Surrogate-model predictions

Q: What does surrogate HSE06 give for a pair made of fluorine substituting for oxygen and an interstitial nitrogen atom in cubic scandium oxide (space group Ia-3) (remark: shallow levels aren't counted)?
A: The transition level above valence band (0/-2) is 3.69 eV.

Task: estimate the surrogate HSE06 result for a pair made of sodium substituting for indium and sulfur substituting for oxygen in bixbyite indium oxide (remark: shallow levels aren't counted).
Answer: transition level above valence band (+2/0) 1.79 eV

Task: estimate the estimated HSE06 result for a pair made of arsenic substituting for oxygen and the beryllium vacancy in wurtzite beryllium oxide (space group P63mc) (remark: shallow levels aren't counted).
Answer: transition level above valence band (0/-1) 3.28 eV

Q: What does ML-HSE06 give for a pair made of zirconium substituting for silicon and an interstitial carbon atom in alpha-quartz silica (space group P3221) (remark: shallow levels aren't counted)?
A: The transition level above valence band (+1/0) is 3.38 eV.

Q: What does ML-estimated HSE06 give for Ga on N's site next to Zr on Si's site in beta-Si3N4 (space group P63/m) (remark: shallow levels aren't counted)?
A: The transition level above valence band (+1/0) is 2.2 eV.

Q: What does surrogate HSE06 give for a pair made of antimony substituting for yttrium and zinc substituting for yttrium in bixbyite yttrium oxide (remark: shallow levels aren't counted)?
A: The transition level above valence band (+1/-1) is 3.46 eV.

Task: estimate the estimated HSE06 result for a pair made of an interstitial carbon atom and an interstitial carbon atom in wurtzite aluminum nitride (space group P63mc) (remark: shallow levels aren't counted).
Answer: transition level above valence band (0/-1) 4.11 eV

Q: What does ML-predicted HSE06 give for a pair made of substitutional zinc and an interstitial sodium atom in diamond cubic silicon (remark: shallow levels aren't counted)?
A: The transition level above valence band (0/-1) is 0.26 eV.

Q: What does estimated HSE06 give for a pair made of yttrium substituting for hafnium and an interstitial nitrogen atom in monoclinic hafnium oxide (space group P21/c) (remark: shallow levels aren't counted)?
A: The transition level above valence band (0/-1) is 2.82 eV.

Q: What does ML-predicted HSE06 give for La on Ga's site next to interstitial vanadium (V, which isn't a vacancy) in wurtzite GaN (space group P63mc) (remark: shallow levels aren't counted)?
A: The transition level above valence band (+1/0) is 2.89 eV.

Task: estimate the ML-estimated HSE06 result for a pair made of bromine substituting for oxygen and nickel substituting for titanium in tetragonal strontium titanate (remark: shallow levels aren't counted).
Answer: transition level above valence band (+3/+2) 0.54 eV

Task: estimate the ML-HSE06 result for In on B's site next to Li on B's site in cubic BAs (space group F-43m) (remark: shallow levels aren't counted).
Answer: transition level above valence band (0/-1) 0.62 eV